Estimates from a network trained on simulations for possibly hypothetical materials.

- rhombohedral TiNa2Cl6 [R-3]: ML-r2SCAN+rVV10 shifted to the HSE06 gap direct-transition absorption onset at α = 1 × 10⁴ cm⁻¹ 3.62 eV
- Mg2Cd3Se5 [Cmc21]: ML-r2SCAN shifted to the HSE06 gap long-wavelength refractive index 2.29
- tetragonal SnF4(001) covered by rhombohedral KYS2(0001): ML-r2SCAN+rVV10 shortest nearest-neighbour distance across the interface 2.60 angstrom
- Ba2GdNa3O6 [P4/mmm]: ML-r2SCAN+U total magnetic moment per atom 0.487 μB/atom
- orthorhombic FeGa7Gd8O24 [Pnma]: ML-r2SCAN+rVV10 E_coh 6.26 eV atom⁻¹
- monoclinic IrSr3C4 [C2/m]: ML-DFT-r2SCAN interband ε2 at 1 eV 3.44
- tetragonal SnTiHfO6 [P4_2nm]: ML-DFT-r2SCAN ab-plane effective electron mass 2.05 m_e
- triclinic Al3Ga4Zn4 [P-1]: ML-DFT-r2SCAN interband ε2 at 3 eV 10.5